Machine-learning estimates, not calculations

Q: What does ML-r2SCAN+rVV10 give for Pm-3m BaNbO3(100) on F-43m AlAs(100) (remark: this method failed a lab check: work of separation)?
A: The work of interfacial separation is 1.9 J/m2.

Task: estimate the ML-r2SCAN+rVV10 result for rhombohedral LiPb(01-12) on a TaN(10-10) (P-6m2) substrate.
Answer: work of interfacial separation 1.19 J/m2

Task: estimate the ML-r2SCAN+rVV10 result for trigonal ZrTe2(0001) on a cubic Ge(111) substrate (remark: this method failed a lab check: work of separation).
Answer: work of interfacial separation 0.89 J/m2

Q: What does ML-r2SCAN+rVV10 give for Fm-3m Rh(110) on Pnma LaFeO3(100) (remark: this method failed a lab check: work of separation)?
A: The work of interfacial separation is 1.87 J/m2.

Task: estimate the ML-r2SCAN+rVV10 result for Pbcn V2C(110) on P63/mmc Hf2S(0001).
Answer: work of interfacial separation 4.22 J/m2

Task: estimate the ML-r2SCAN+rVV10 result for cubic CsBr(110) on a half-Heusler TmNiSb(100) substrate.
Answer: work of interfacial separation 0.67 J/m2

Task: estimate the ML-r2SCAN+rVV10 result for Ce(001) on Y2Si2O7(110) (thortveitite structure) (remark: this method failed a lab check: a work of adhesion's change between two substrates).
Answer: work of separation (WoS) 1.28 J/m2

Q: What does ML-r2SCAN+rVV10 give for P63/mmc Ta2GaC(0001) on R-3m Sr2NI(11-20) (remark: this method failed a lab check: work of separation)?
A: The work of interfacial separation is 1.21 J/m2.

Q: What does ML-r2SCAN+rVV10 give for hexagonal NbN(10-11) on a rhombohedral NaInS2(10-11) substrate (remark: this method failed a lab check: work of separation)?
A: The work of interfacial separation is 1.91 J/m2.

Q: What does ML-r2SCAN+rVV10 give for P6/mmm ThIr5(10-10) on Cmcm ScSi(010)?
A: The work of interfacial separation is 3.89 J/m2.

Q: What does ML-r2SCAN+rVV10 give for Pnma LaInO3(100) on Pnma YScO3(001)?
A: The work of interfacial separation is 2.7 J/m2.

Q: What does ML-r2SCAN+rVV10 give for anti-ThCr2Si2-type Gd2BiO2(101) on an orthorhombic NiGe(101) substrate?
A: The work of interfacial separation is 1.36 J/m2.

Q: What does ML-r2SCAN+rVV10 give for β-DyH2(111) on a hexagonal YB2(10-11) substrate?
A: The work of interfacial separation is 1.77 J/m2.

Q: What does ML-r2SCAN+rVV10 give for tetragonal CuAlS2(101) on a rhombohedral CaSnF6(01-12) substrate?
A: The work of interfacial separation is 0.8 J/m2.

Task: estimate the ML-r2SCAN+rVV10 result for cubic La2Hf2O7(110) on a cubic PrN(100) substrate.
Answer: work of interfacial separation 0.85 J/m2

Q: What does ML-r2SCAN+rVV10 give for Cmc21 WP2(010) on P42/mnm ZnF2(110) (remark: this method failed a lab check: work of separation)?
A: The work of interfacial separation is 0.34 J/m2.